ML-r2SCAN+rVV10 with HSE06 band edges gives an Os (0001) coating on KCl (110) (rock salt structure) an electron barrier height of 2.9 eV. ML-r2SCAN+rVV10 with HSE06 band edges gives a CuPd (110) coating on LiGaO2 (010) (β-NaFeO2 structure) an electron barrier height of 2.0 eV. ML-r2SCAN+rVV10 with HSE06 band edges gives Li(110) on ZnAl2O4(001) (spinel structure) an electron barrier height of 1.1 eV. ML-r2SCAN+rVV10 with HSE06 band edges predicts that a Ga (010) coating on MgWO4 (010) (wolframite structure) has an electron barrier height of 0.9 eV. ML-r2SCAN+rVV10 with HSE06 band edges predicts that a RuAl (110) coating on In2O3 (0001) (corundum structure) has an electron barrier height of -0.5 eV. ML-r2SCAN+rVV10 with HSE06 band edges predicts that Ni(111) on InTaO4(−111) (wolframite structure) has an electron barrier height of 2.1 eV. ML-r2SCAN+rVV10 with HSE06 band edges predicts that a CuZn (110) coating on Li2O (111) (antifluorite structure) has an electron barrier height of 5.2 eV. ML-r2SCAN+rVV10 with HSE06 band edges predicts that a Sb (0001) coating on Sb2O3 (100) (valentinite structure) has an electron barrier height of 1.5 eV. ML-r2SCAN+rVV10 with HSE06 band edges gives an Ir (001) coating on MgWO4 (−111) (wolframite structure) an electron barrier height of 1.3 eV. ML-r2SCAN+rVV10 with HSE06 band edges gives an AgMg (110) coating on In2O3 (0001) (corundum structure) an electron barrier height of -0.6 eV. ML-r2SCAN+rVV10 with HSE06 band edges gives a Ni (111) coating on Na2O (111) (antifluorite structure) an electron barrier height of 2.5 eV. ML-r2SCAN+rVV10 with HSE06 band edges predicts that Ir(001) on NaTaO3(001) (orthorhombic perovskite structure) has an electron barrier height of 0.8 eV. ML-r2SCAN+rVV10 with HSE06 band edges predicts that a Zn (0001) coating on BiOCl (001) (matlockite structure) has an electron barrier height of 0.0 eV. ML-r2SCAN+rVV10 with HSE06 band edges predicts that a Bi (0001) coating on ScN (001) (rock salt structure) has an electron barrier height of 0.3 eV. ML-r2SCAN+rVV10 with HSE06 band edges gives a Ni (001) coating on KMgF3 (110) (cubic perovskite structure) an electron barrier height of 3.4 eV. ML-r2SCAN+rVV10 with HSE06 band edges predicts that Pt(111) on La2SiO5(−101) (X1 oxyorthosilicate structure) has an electron barrier height of 3.8 eV. ML-r2SCAN+rVV10 with HSE06 band edges predicts that Co(0001) on Zr-ended SrZrO3(101) (orthorhombic perovskite structure) has an electron barrier height of 2.2 eV. ML-r2SCAN+rVV10 with HSE06 band edges gives a Mo (110) coating on NaF (001) (rock salt structure) an electron barrier height of 3.3 eV. ML-r2SCAN+rVV10 with HSE06 band edges predicts that a CuPd (110) coating on Ta3N5 (110) (pseudobrookite structure) has an electron barrier height of 0.6 eV. ML-r2SCAN+rVV10 with HSE06 band edges gives a Tl (0001) coating on Ta2O5 (110) (B-type pentoxide structure) an electron barrier height of 1.6 eV. ML-r2SCAN+rVV10 with HSE06 band edges gives Ti(0001) on SrO-ended SrTiO3(001) (cubic perovskite structure) an electron barrier height of 0.0 eV. ML-r2SCAN+rVV10 with HSE06 band edges gives a Tl (0001) coating on CaWO4 (001) (scheelite structure) an electron barrier height of 0.8 eV. ML-r2SCAN+rVV10 with HSE06 band edges gives Pd(001) on YTaO4(−111) (M′-fergusonite structure) an electron barrier height of 2.4 eV. ML-r2SCAN+rVV10 with HSE06 band edges predicts that a Co (0001) coating on Na2O (111) (antifluorite structure) has an electron barrier height of 2.5 eV. ML-r2SCAN+rVV10 with HSE06 band edges predicts that a TiAl (101) coating on SnO2 (100) (rutile structure) has an electron barrier height of -0.6 eV. ML-r2SCAN+rVV10 with HSE06 band edges gives Cd(0001) on MgO(110) (rock salt structure) an electron barrier height of 3.0 eV. ML-r2SCAN+rVV10 with HSE06 band edges gives a Cu3Au (111) coating on PbWO4 (101) (scheelite structure) an electron barrier height of 2.1 eV. ML-r2SCAN+rVV10 with HSE06 band edges gives a CuZn (110) coating on BaSO4 (001) (baryte structure) an electron barrier height of 4.2 eV. ML-r2SCAN+rVV10 with HSE06 band edges predicts that a V (110) coating on La2SiO5 (−101) (X1 oxyorthosilicate structure) has an electron barrier height of 1.9 eV. ML-r2SCAN+rVV10 with HSE06 band edges gives an Os (0001) coating on ZrO2 (001) (tetragonal zirconia structure) an electron barrier height of 1.8 eV. ML-r2SCAN+rVV10 with HSE06 band edges gives a Cd (0001) coating on KBr (110) (rock salt structure) an electron barrier height of 2.3 eV.